Estimated by a model fitted to DFT

formula & theory & remark & ideal work of separation [J/m²] \\
\hline
Pm-3n Mo3Ga(111) on P-3m1 Ge2As2Te5(0001) & ML-r2SCAN+rVV10 & this method failed a lab check: work of separation & 2.86 \\
Pmmn Cu₃Sn(001)/Fd-3m LaPt₂(100) junction & ML-r2SCAN+rVV10 & - & 2.45 \\
Pm-3m ZrRu(100)/Fm-3m LaBi(100) junction & ML-r2SCAN+rVV10 & - & 3 \\
Sr(111) on Nb2C(0001) (anti-CdI2 structure) & ML-r2SCAN+rVV10 & this method has passed no lab check, and failed one on pairs that react & 2 \\
P4/mmm TiAlN2(001) [rock salt (100)] on I-43d Y2C3(100) & ML-r2SCAN+rVV10 & - & 1.9 \\
P6/mmm Li₃N(11-20)/Pc Ag₂ZnSiS₄(010) junction & ML-r2SCAN+rVV10 & - & 1.57 \\
Pm-3m MgAg(110)/Pm-3m NbO(100) junction & ML-r2SCAN+rVV10 & - & 2.21 \\
I41md NbAs(001) on P-421m BaS3(100) & ML-r2SCAN+rVV10 & this method failed a lab check: work of separation & 3.14 \\
P-3m1 Ta₂C(01-11)/Pnma ZrPtGe(001) junction & ML-r2SCAN+rVV10 & - & 3.39 \\
Pnma Cr3C(010) on Cmce Ga(001) & ML-r2SCAN+rVV10 & - & 3.94 \\
Fm-3m ZrC(100) on Fm-3m GeTe(100) & ML-r2SCAN+rVV10 & this method failed a lab check: work of separation & 1.35 \\
Fm-3m InTe(100)/P-4m2 InGaAs₂(100) [zincblende (110)] junction & ML-r2SCAN+rVV10 & this method failed a lab check: work of separation & 0.59 \\